Surrogate-model predictions

cubic LaPt₂ (111) grown on cubic TmMg (110) was studied in surrogate r2SCAN+rVV10, where its work of separation equals 2.7 J/m².
Within surrogate r2SCAN+rVV10, I4/mmm TiAl3(112) on Pm-3m PdCu3(110) is found to have a work of separation of 3.7 J/m².
MAX-phase Ti₂AlN (0001) grown on tetragonal Pr₂O₂Te (101) was studied in surrogate r2SCAN+rVV10 (remark: this method failed a lab check: work of separation), where its work of separation equals 1.6 J/m².
Within surrogate r2SCAN+rVV10, cubic PdCu₃ (110) grown on tetragonal Cu₂ZnGeS₄ (110) (remark: this method failed a lab check: work of separation) is found to have a work of separation of 1.8 J/m².
Sc (0001) on top of MgB₂ (101̄1) was studied in surrogate r2SCAN+rVV10 (remark: this method has passed no lab check, and failed one on pairs that react), where its work of separation equals 3.6 J/m².
Within surrogate r2SCAN+rVV10, fcc Pd (110) grown on rock-salt ThP (100) is found to have a work of separation of 3.4 J/m².
Within surrogate r2SCAN+rVV10, Zn (0001) on top of NbN (001) (remark: this method has passed no lab check, and failed one on pairs that react) is found to have a work of separation of 1.3 J/m².
Within surrogate r2SCAN+rVV10, hexagonal Be (0001) grown on β-KBiS₂ (101̄4) (remark: this method failed a lab check: work of separation) is found to have a work of separation of 0.8 J/m².
cubic LiZn (110) grown on cubic HfB₁₂ (110) was studied in surrogate r2SCAN+rVV10, where its work of separation equals 3.3 J/m².
P21 Te2O5(001) on P42/n Ag4SiO4(110) was studied in surrogate r2SCAN+rVV10, where its work of separation equals 0.8 J/m².
Within surrogate r2SCAN+rVV10, tetragonal Pd₄S (100) grown on bcc Cr (110) is found to have a work of separation of 4 J/m².
Within surrogate r2SCAN+rVV10, Ag (111) on top of LaAlO₃ (101̄0) (remark: this method failed a lab check: a work of adhesion's change between two substrates) is found to have a work of separation of 0.7 J/m².